Machine-learning estimates, not calculations

Re(0001)/PtCoO2(11−20) (delafossite type) stack by ML-r2SCAN+rVV10 (remark: this method has passed no lab check, and failed one on pairs that react) → interfacial work of separation 3.16 J m-2
tetragonal MoSi2(101)/rock-salt PaN(111) stack by ML-r2SCAN+rVV10 → interfacial work of separation 3.92 J m-2
rhombohedral KErS2(10-14)/rhombohedral InF3(0001) stack by ML-r2SCAN+rVV10 → interfacial work of separation 0.76 J m-2
R-3c Ga2O3(0001) on Cmc21 Ge2ON2(100) by ML-r2SCAN+rVV10 → interfacial work of separation 1.08 J m-2
cubic LaMg(100)/bcc Cs(100) stack by ML-r2SCAN+rVV10 → interfacial work of separation 0.39 J m-2
cubic CoGa(111)/FeB-type ZrGe(010) stack by ML-r2SCAN+rVV10 → interfacial work of separation 3.72 J m-2
Im-3m Li(110) on Pm-3m ScAl3(110) by ML-r2SCAN+rVV10 → interfacial work of separation 1.66 J m-2
I41md NbP(101) on I4/mcm RbN3(001) by ML-r2SCAN+rVV10 (remark: this method failed a lab check: work of separation) → interfacial work of separation 0.7 J m-2
CuZn(110) on NbB(010) (CrB structure) by ML-r2SCAN+rVV10 (remark: this method has passed no lab check, and failed one on pairs that react) → interfacial work of separation 3.43 J m-2
tetragonal TiAl3(001)/cubic Fe(100) stack by ML-r2SCAN+rVV10 → interfacial work of separation 4.31 J m-2
hexagonal TiB2(0001)/hexagonal Zn(0001) stack by ML-r2SCAN+rVV10 → interfacial work of separation 3.37 J m-2
δ-Ni2Si(101)/tetragonal W2B(101) stack by ML-r2SCAN+rVV10 → interfacial work of separation 5.11 J m-2
hexagonal NbSe2(0001)/CrB-type NiB(110) stack by ML-r2SCAN+rVV10 → interfacial work of separation 1.55 J m-2
Fm-3m Rh(111) on P21/m TaSe3(10-1) by ML-r2SCAN+rVV10 → interfacial work of separation 1.15 J m-2
anti-ThCr2Si2-type Gd2BiO2(103)/rhombohedral NaScO2(10-14) stack by ML-r2SCAN+rVV10 (remark: this method failed a lab check: work of separation) → interfacial work of separation 0.87 J m-2
hexagonal LaGa2(10-12)/orthorhombic YGe3(010) stack by ML-r2SCAN+rVV10 → interfacial work of separation 2.28 J m-2